Output of a DFT surrogate for possibly hypothetical materials:

Within ML-r²SCAN, InAs(110) with a Pt₂Te₃ overlayer is found to have an interface energy of 0.53 J/m².

a-Mg₅₀Mo₃₈Zr₁₂ was studied in ML-r²SCAN (remark: a learned potential made the glass), where its density equals 4.96 g/cm³.

melt-quenched amorphous B₀.₄₁Hf₀.₃₇Zr₀.₂₂OxNy (N/(N+O) = 0.05) was studied in ML-r2SCAN+rVV10 (remark: a learned potential made the glass), where its density equals 5.99 g/cm³.

Na₂CaSi₄ (No. 166) was studied in ML-r2SCAN+rVV10, where its estimated band gap equals 0.00 eV.

β-Ga₁.₂₅Al₀.₇₅O₃/β-Al₀.₇₅In₀.₅Ga₀.₇₅O₃ grown on β-Al₀.₇₅Ga₁.₂₅O₃(001) was studied in an ML model of a dielectric-dependent hybrid + SOC (remark: this method failed a lab check), where its hole barrier from the first layer into the second equals -0.27 eV.

melt-quenched amorphous Al₂O₃-SrO-SiO₂ (29 mol% SrO and 26.1 mol% SiO₂, balance Al₂O₃) was studied in an ML model of a learned potential, where its density equals 3.11 g/cm³.

Li2ZnI4 (P2) was studied in ML-r²SCAN (remark: without LO-TO splitting), where its highest zone-center phonon frequency equals 293 cm-1.

Within ML-r2SCAN+rVV10, a dilute Al solute in elemental antimony (No. 166) is found to have a heat of solution from its element of 0.34 eV.

Si(111) with a PtGe₂ overlayer was studied in ML-r2SCAN with HSE06 band edges (remark: this method failed a lab check), where its electron barrier equals 0.75 eV.

Ge(111) with a BeAu overlayer was studied in ML-r2SCAN with HSE06 band edges (remark: this method failed a lab check), where its electron barrier equals 0.71 eV.

Within ML-r2SCAN with HSE06 band edges, 3C-SiC(001) with a ScRe₂ overlayer (remark: this method failed a lab check) is found to have an electron barrier of 0.34 eV.

PbBi₈Se (No. 44) was studied in ML-r2SCAN+rVV10, where its formation energy equals -0.06 eV/atom.

SiO₂ covered by crystalline MoZrN₂ was studied in ML-r²SCAN (remark: a learned potential made the glass; this method failed a lab check), where its effective work function equals 3.34 eV.

Within an ML model of a dielectric-dependent hybrid + SOC, β-Ga₁.₇₅In₀.₂₅O₃/β-AlGaO₃ grown on β-Al₀.₇₅In₀.₂₅GaO₃(010) (remark: this method failed a lab check) is found to have a hole barrier from the first layer into the second of -0.03 eV.

Within ML-r2SCAN+rVV10, averaged at 300 K, GaSbO4 (P21/m) is found to have a mean hole mass of 2.45 mₑ.

Within ML-r²SCAN, Sc4Cu9Ag2Te5O3 (P63mc) is found to have a shear modulus of 32.6 GPa.